compound  space group  functional  13 component of the elastic stiffness tensor in Voigt notation [GPa]
triclinic Ba9AgBiTeO25  P-1  ML-r²SCAN  49
tetragonal titanium tungsten arsenide (Ti2WAs2)  P4/mbm  ML-r²SCAN  112
tetragonal CaY2VPt2Rh3  I4/mmm  ML-r²SCAN  94
tetragonal barium nickel zirconium oxide (BaNi2Zr2O7)  I4/mmm  ML-r2SCAN+U  104
trigonal strontium gallium antimonide (Sr3Ga4Sb4)  P321  ML-r2SCAN+rVV10  23
monoclinic manganese niobium gallium selenide (Mn2Nb4Ga2Se15)  C2/m  ML-r2SCAN+rVV10  19
hexagonal Ta3RhAl3Pt2 intermetallic  P-62m  ML-r²SCAN  164
tetragonal potassium rhodium oxide (KRhO2)  I-42d  ML-r2SCAN+U  49